Estimated by a model fitted to DFT

cubic ScPt (111)/MoSi2-type OsAl2 (101) stack; ML-predicted r2SCAN+rVV10 (remark: this method failed a lab check: work of separation); interfacial work of separation: 3.58 J m-2
tetragonal LaOBr (001)/cubic CuI (100) stack; ML-predicted r2SCAN+rVV10; interfacial work of separation: 0.29 J m-2
F-43m NbFeSb(110) on Cmcm CaPtO3(110); ML-predicted r2SCAN+rVV10; interfacial work of separation: 3.43 J m-2
bcc W (110)/rhombohedral CuAlO2 (01-12) stack; ML-predicted r2SCAN+rVV10 (remark: this method failed a lab check: work of separation); interfacial work of separation: 2.14 J m-2
P4/mmm CoPt(100) on R-3 CaPtF6(01-12); ML-predicted r2SCAN+rVV10 (remark: this method failed a lab check: work of separation); interfacial work of separation: 1.48 J m-2
fcc Au (110)/antifluorite Li2O (111) stack; ML-predicted r2SCAN+rVV10 (remark: this method failed a lab check: work of separation); interfacial work of separation: 0.8 J m-2
Ir (001)/TiSi-terminated Ti5Si3 (10−11) (Mn5Si3 structure) interface; ML-predicted r2SCAN+rVV10 (remark: this method has passed no lab check, and failed one on pairs that react); interfacial work of separation: 5.64 J m-2
tetragonal Sn (110)/hexagonal Ti (0001) stack; ML-predicted r2SCAN+rVV10; interfacial work of separation: 2.91 J m-2
P4/mmm CuAu(101) on Pm-3m FeNi3(100); ML-predicted r2SCAN+rVV10; interfacial work of separation: 3.41 J m-2
Fd-3m LaRh2(110) on Fm-3m Na2O(110); ML-predicted r2SCAN+rVV10 (remark: this method failed a lab check: work of separation); interfacial work of separation: 1.73 J m-2
hexagonal WC (10-10)/orthorhombic FeB (001) stack; ML-predicted r2SCAN+rVV10; interfacial work of separation: 4.32 J m-2
V (110)/Si-terminated CoSi (111) (FeSi structure) interface; ML-predicted r2SCAN+rVV10 (remark: this method has passed no lab check, and failed one on pairs that react); interfacial work of separation: 4.88 J m-2
orthorhombic NbB (010)/marcasite-type NiSb2 (101) stack; ML-predicted r2SCAN+rVV10; interfacial work of separation: 3.05 J m-2
hcp Os (10-10)/tetragonal TiAlN2 (110) [rock salt (100)] stack; ML-predicted r2SCAN+rVV10; interfacial work of separation: 3.09 J m-2
Pnnm Pd2B(110) on Fm-3m PbTe(100); ML-predicted r2SCAN+rVV10 (remark: this method failed a lab check: work of separation); interfacial work of separation: 1.29 J m-2
fcc Al (100)/tetragonal CaMoO4 (001) stack; ML-predicted r2SCAN+rVV10 (remark: this method failed a lab check: work of separation); interfacial work of separation: 0.84 J m-2
Fd-3m YIr2(110) on P6/mmm NbB2(10-11); ML-predicted r2SCAN+rVV10; interfacial work of separation: 3.82 J m-2
bcc V (111)/tetragonal WSi2 (101) stack; ML-predicted r2SCAN+rVV10; interfacial work of separation: 4.98 J m-2
Pb (001)/Sr-terminated SrHfO3 (010) (orthorhombic perovskite structure) interface; ML-predicted r2SCAN+rVV10 (remark: this method failed a lab check: a work of adhesion's change between two substrates); interfacial work of separation: 0.6 J m-2
P63/mmc Zr(0001) on R-3m PtTe(0001); ML-predicted r2SCAN+rVV10; interfacial work of separation: 2.43 J m-2
hexagonal TaB2 (0001)/cubic YbHg (100) stack; ML-predicted r2SCAN+rVV10; interfacial work of separation: 3.4 J m-2
cubic LaPt2 (100)/fcc Rh (110) stack; ML-predicted r2SCAN+rVV10; interfacial work of separation: 3.81 J m-2
rhombohedral CaPtF6 (01-12)/rhombohedral CaCO3 (10-11) stack; ML-predicted r2SCAN+rVV10; interfacial work of separation: 0.63 J m-2
bcc Na (110)/tetragonal LaCuOSe (100) stack; ML-predicted r2SCAN+rVV10 (remark: this method failed a lab check: work of separation); interfacial work of separation: 0.69 J m-2
orthorhombic Pd2B (010)/orthorhombic Sr2Nb2O7 (010) stack; ML-predicted r2SCAN+rVV10 (remark: this method failed a lab check: work of separation); interfacial work of separation: 0.75 J m-2
tetragonal Ta2Se (001)/fcc Pt (110) stack; ML-predicted r2SCAN+rVV10; interfacial work of separation: 1.67 J m-2
orthorhombic CoB (001)/tetragonal TaAs (101) stack; ML-predicted r2SCAN+rVV10; interfacial work of separation: 3.51 J m-2
Cu3Au(111) on Ni2B(112) (CuAl2 structure); ML-predicted r2SCAN+rVV10 (remark: this method has passed no lab check, and failed one on pairs that react); interfacial work of separation: 3.46 J m-2
monoclinic Hf2Te (001)/cubic CoSi2 (111) stack; ML-predicted r2SCAN+rVV10; interfacial work of separation: 1.53 J m-2
TiN (001)/Li3PO4 (110) (lithiophosphate structure) interface; ML-predicted r2SCAN+rVV10 (remark: this method failed a lab check: a work of adhesion's change between two substrates); interfacial work of separation: 0.8 J m-2
P63/mmc Tb(0001) on R-3m Sr3V2O8(0001); ML-predicted r2SCAN+rVV10 (remark: this method failed a lab check: work of separation); interfacial work of separation: 1.2 J m-2
tetragonal Mo5Si3 (110)/cubic Ta3Al2C (100) stack; ML-predicted r2SCAN+rVV10; interfacial work of separation: 4.42 J m-2